Surrogate-model predictions

ferroelectric orthorhombic HfO2(110) with a monoclinic Ta2O5(100) overlayer; ML-estimated r2SCAN+rVV10; work of separation 2.01 J/m²
fcc Cu(111) with a hexagonal PdTe(10-11) overlayer; ML-estimated r2SCAN+rVV10; work of separation 1.86 J/m²
orthorhombic Pd2B(010) with an orthorhombic NbB(001) overlayer; ML-estimated r2SCAN+rVV10; work of separation 3.62 J/m²
rhombohedral TlErS2(0001) with an orthorhombic Ag3PSe4(010) overlayer; ML-estimated r2SCAN+rVV10; work of separation 0.31 J/m²
tetragonal Cu2CdGeSe4(001) with an orthorhombic SrRuO3(010) overlayer; ML-estimated r2SCAN+rVV10 (remark: this method failed a lab check: work of separation); work of separation 1.24 J/m²
cubic Rb2O(111) with a fcc Pt(111) overlayer; ML-estimated r2SCAN+rVV10 (remark: this method failed a lab check: work of separation); work of separation 0.9 J/m²
trigonal La2O2S(0001) with an orthorhombic RuB2(110) overlayer; ML-estimated r2SCAN+rVV10 (remark: this method failed a lab check: work of separation); work of separation 1.55 J/m²
tetragonal BiOCl(001) with a hexagonal Ti2AlC(0001) overlayer; ML-estimated r2SCAN+rVV10 (remark: this method failed a lab check: work of separation); work of separation 2 J/m²
cuprite Cu2O(110) with a zinc-blende AlSb(110) overlayer; ML-estimated r2SCAN+rVV10; work of separation 1.77 J/m²
cubic Ba3SnO(110) with an α-Ti3AlC2(0001) overlayer; ML-estimated r2SCAN+rVV10; work of separation 1.47 J/m²
Fm-3m Pd(111) on P63/mmc MnTe(0001); ML-estimated r2SCAN+rVV10 (remark: this method failed a lab check: work of separation); work of separation 2.03 J/m²
P63/mmc Ti(10-11) on Fm-3m Cu(111); ML-estimated r2SCAN+rVV10; work of separation 4.01 J/m²
monoclinic Zn3Mo2O9(001) with a tetragonal SrMoO4(112) overlayer; ML-estimated r2SCAN+rVV10; work of separation 0.98 J/m²
Pm-3n Mo3Si(110) on Fm-3m Co2MnSi(110); ML-estimated r2SCAN+rVV10; work of separation 4.42 J/m²
tetragonal ZnGeAs2(101) with a tetragonal CuInSe2(101) overlayer; ML-estimated r2SCAN+rVV10; work of separation 0.87 J/m²
hexagonal AlB2(0001) with a rhombohedral PtTe(0001) overlayer; ML-estimated r2SCAN+rVV10; work of separation 0.82 J/m²